ML-r2SCAN gives Li2Mg6Al3Zn3Si4 (P4/mmm) a ħω_p of 4.70 eV.
ML-r2SCAN+rVV10 gives ordered Sb2Te1.5S1.5 (Pmc21) a bulk modulus of 27.1 GPa.
ML-r2SCAN+rVV10 with HSE06 band edges predicts that a substitutional antimony impurity at the tellurium site (Sb_Te) in InGeTe3 (R-3) (in the growth that favours it most) (remark: further charges may be stable) has a midgap formation energy of 0.96 eV.
ML-r2SCAN gives Hf2Zr3Co2Ni (P4/mmm) a ħω_p of 3.66 eV.
ML-r2SCAN on a learned potential's paths predicts that migration of the nickel vacancy in MgMn3Ni4 (Pmmm) (path: the easiest) has an activation energy for migration of 1.43 eV.
ML-r2SCAN+rVV10 predicts that amorphous Hf–Sr–O–N (38.3 at.% Hf, 4.3 at.% Sr, 10.9 at.% O and 46.6 at.% N) (remark: a learned potential made the glass) has a dens. of 9.59 g cm⁻³.
ML-r2SCAN predicts that GdPdPb (P-62m) has an estimated Eg of 0.00 eV.
ML-r2SCAN+rVV10 gives MgGa2Te2Se2 (Imma) an E_f of -0.69 eV atom⁻¹.
ML-r2SCAN predicts that Tl2LaMnO6 (P1) has an electron effective mass of 0.46 mₑ.
ML-r2SCAN gives a neutral nickel vacancy defect (v_Ni) in Ni2Pd4GaSi5 (Pmc21) (Ni-rich) a formation energy E_f of 1.90 eV.
ML-HSE06+D3 gives Be2GeS4 (Pmn21) (remark: without LO-TO splitting) a highest phonon wavenumber at q = 0 (without LO–TO splitting) of 628 cm⁻¹.
ML-RPBE gives the (0001) surface of Bi4BaTe7 (P-3m1) a DFT-RPBE COOH adsorption energy of 0.95 eV.
ML-r2SCAN predicts that SrSbF5 (Pbcm) has an electron effective mass of 0.93 mₑ.
ML-r2SCAN+U predicts that CuHfO3 (Pnma) has a shear modulus G of 83 GPa.
ML-HSE06, on the structure from r2SCAN+U gives CaLa2O4 (Pnma) an optical dielectric constant of 3.90.
ML-GW (G₀W₀@r2SCAN) gives Zr(CN2)2 (Pbcn) an estimated Eg of 4.51 eV.
ML-PBEsol gives La3CoC3 (Cmcm) a shear modulus G of 35.0 GPa.
ML-r2SCAN gives Ra3CdNb2O9 (C2) an electron effective mass of 1.80 mₑ.
ML-r2SCAN gives Hf2B6WAu (P-31m) a ħω_p of 3.91 eV.
ML-r2SCAN predicts that O and Se on each other's sites in ZnSeO4 (P-1) (charge: 0) has an E_f (close antisite pair) of 7.72 eV.
ML-r2SCAN gives the InMo2N3 (0001) surface (P63/mmc) a work function of 3.88 eV.
ML-r2SCAN+rVV10 predicts that amorphous Si–Ge–Hf–O (15.7 at.% Si, 14.7 at.% Ge, 3 at.% Hf and 66.7 at.% O) (remark: a learned potential made the glass) has a dens. of 3.36 g cm⁻³.
ML-HSE06 gives the C7H9Cl4Hg2TaO (011) surface (P-1) (from the bulk band edges) an ionization potential of 7.30 eV.
ML-r2SCANh gives CdSb32O47 (P1) an E_f of -1.31 eV atom⁻¹.